Learned estimates of DFT results for materials that may not exist (not calculations).

CdGeO3 [Pbca], interstitial H, in the growth that favours it most by ML-r2SCAN with HSE06 band edges (remark: further charges may be stable) => formation energy with Fermi level in mid gap -0.48 eV
Ca2Ge [Pnma], B on Ge's site, in the growth that favours it most by ML-r2SCAN with HSE06 band edges (remark: further charges may be stable) => formation energy with Fermi level in mid gap 1.66 eV
sinoite (Si₂ON₂), interstitial nickel by an ML model of the study of a defect (r2SCAN, against HSE06's band edges) (remark: further charges may be stable) => defect's formation energy in mid-gap, under the growth that favours it 3.36 eV
BaWTeO5F2 [P21/c], O on F's site, in the growth that favours it most by ML-r2SCAN with HSE06 band edges (remark: further charges may be stable) => formation energy with Fermi level in mid gap 0.66 eV
La2Si2O7 [P-1], N on O's site by an ML model of the study of a defect (r2SCAN, against HSE06's band edges) (remark: further charges may be stable) => defect's formation energy in mid-gap, under the growth that favours it 0.88 eV
silver indium sulfide AgInS₂ [I4̄2d, no. 122], oxygen dopant on a sulfur site, at the chemical potential limit most favorable to the defect by ML-r2SCAN with HSE06 band edges (remark: further charges may be stable) => formation energy with Fermi level in mid gap 0.78 eV
RbLiTaVO6 [Pmc21], interstitial Ni, in the growth that favours it most by ML-r2SCAN with HSE06 band edges (remark: further charges may be stable) => formation energy with Fermi level in mid gap -0.43 eV
AlC₆As [P6₃mc, no. 186], arsenic interstitial, at the chemical potential limit most favorable to the defect by ML-r2SCAN with HSE06 band edges (remark: further charges may be stable) => formation energy with Fermi level in mid gap 2.90 eV
BeCu₂SiSe₄ [Pc, no. 7], fluorine dopant on a selenium site, at the chemical potential limit most favorable to the defect by ML-r2SCAN with HSE06 band edges (remark: further charges may be stable) => formation energy with Fermi level in mid gap 2.31 eV
LuSbO₄ [C2/c, no. 15], interstitial hydrogen by an ML model of the study of a defect (r2SCAN, against HSE06's band edges) (remark: further charges may be stable) => defect's formation energy in mid-gap, under the growth that favours it 0.08 eV
AlBeAsSe [P1̄, no. 2], sulfur dopant on a selenium site, at the chemical potential limit most favorable to the defect by ML-r2SCAN+rVV10 with HSE06 band edges (remark: further charges may be stable) => formation energy with Fermi level in mid gap 0.24 eV
silver magnesium aluminum oxide AgMg₂AlO₄ [I4̄2m, no. 121], silver-on-magnesium antisite defect, at the chemical potential limit most favorable to the defect by ML-r2SCAN+rVV10 with HSE06 band edges (remark: further charges may be stable) => formation energy with Fermi level in mid gap 0.98 eV
NaSrMnH6 [F-43m], interstitial Cu, in the growth that favours it most by ML-r2SCAN with HSE06 band edges (remark: further charges may be stable) => formation energy with Fermi level in mid gap 1.49 eV
indium aluminum phosphide In₃AlP₄ [P4̄3m, no. 215], carbon dopant on a phosphorus site, at the chemical potential limit most favorable to the defect by ML-r2SCAN with HSE06 band edges (remark: further charges may be stable) => formation energy with Fermi level in mid gap 2.05 eV
Ga7AlAs8 [F-43m], interstitial As, in the growth that favours it most by ML-r2SCAN with HSE06 band edges (remark: further charges may be stable) => formation energy with Fermi level in mid gap 3.58 eV
beryllium zinc tin arsenide BeZnSn₂As₄ [I4̄, no. 82], interstitial silver, at the chemical potential limit most favorable to the defect by ML-r2SCAN with HSE06 band edges (remark: further charges may be stable) => formation energy with Fermi level in mid gap 1.78 eV
In6MoO12 [R-3], Mg on In's site by an ML model of the study of a defect (r2SCAN, against HSE06's band edges) (remark: further charges may be stable) => defect's formation energy in mid-gap, under the growth that favours it 1.28 eV
olivine-type SmNaGeO₄, oxygen-site vacancy, at the chemical potential limit most favorable to the defect by ML-r2SCAN with HSE06 band edges (remark: further charges may be stable) => formation energy with Fermi level in mid gap 0.82 eV
DyPS₄ [I4₁/acd, no. 142], yttrium dopant on a dysprosium site, at the chemical potential limit most favorable to the defect by ML-r2SCAN with HSE06 band edges (remark: further charges may be stable) => formation energy with Fermi level in mid gap -0.06 eV
CdGeAs₂ [I4̄2d, no. 122], interstitial hydrogen by an ML model of the study of a defect (r2SCAN, against HSE06's band edges) (remark: further charges may be stable) => defect's formation energy in mid-gap, under the growth that favours it 1.31 eV
zirconium platinum oxide ZrPtO₄ [P2/c, no. 13], arsenic dopant on a platinum site, at the chemical potential limit most favorable to the defect by ML-r2SCAN with HSE06 band edges (remark: further charges may be stable) => formation energy with Fermi level in mid gap 0.90 eV
Mg₃TeIr₂S₅ [P4/n, no. 85], nitrogen dopant on a tellurium site, at the chemical potential limit most favorable to the defect by ML-r2SCAN+rVV10 with HSE06 band edges (remark: further charges may be stable) => formation energy with Fermi level in mid gap 2.95 eV
Cu2O [Pn-3m], Pm on Cu's site, in the growth that favours it most by ML-r2SCAN with HSE06 band edges (remark: further charges may be stable) => formation energy with Fermi level in mid gap 3.67 eV
strontium lanthanum indium oxide SrLaInO₄ [Pca2₁, no. 29], nitrogen dopant on an oxygen site, at the chemical potential limit most favorable to the defect by ML-r2SCAN with HSE06 band edges (remark: further charges may be stable) => formation energy with Fermi level in mid gap 2.55 eV
BaB₂Se₆ [Cmce, no. 64], arsenic dopant on a selenium site, at the chemical potential limit most favorable to the defect by ML-r2SCAN with HSE06 band edges (remark: further charges may be stable) => formation energy with Fermi level in mid gap 1.26 eV
mercury cadmium telluride HgCdTe₂ [P3m1, no. 156], lithium dopant on a cadmium site, at the chemical potential limit most favorable to the defect by ML-r2SCAN+rVV10 with HSE06 band edges (remark: further charges may be stable) => formation energy with Fermi level in mid gap 0.25 eV
Sn3O4 [P21/c], Al on Sn's site by an ML model of the study of a defect (r2SCAN+rVV10, against HSE06's band edges) (remark: further charges may be stable) => defect's formation energy in mid-gap, under the growth that favours it 1.45 eV
Zn2SiO4 [R-3], Sb on Si's site by an ML model of the study of a defect (r2SCAN, against HSE06's band edges, with one trapped carrier's self-interaction removed) (remark: further charges may be stable) => defect's formation energy in mid-gap, under the growth that favours it 0.90 eV
ringwoodite (Mg₂SiO₄), magnesium-site vacancy, at the chemical potential limit most favorable to the defect by ML-r2SCAN with HSE06 band edges (remark: further charges may be stable) => formation energy with Fermi level in mid gap 0.96 eV
gallium aluminum phosphide Ga₃AlP₄ [P4̄3m, no. 215], carbon dopant on a phosphorus site by an ML model of the study of a defect (r2SCAN, against HSE06's band edges) (remark: further charges may be stable) => defect's formation energy in mid-gap, under the growth that favours it 1.22 eV
BaGa₂O₇B₂ [R32, no. 155], potassium dopant on a barium site, at the chemical potential limit most favorable to the defect by ML-r2SCAN with HSE06 band edges (remark: further charges may be stable) => formation energy with Fermi level in mid gap 0.45 eV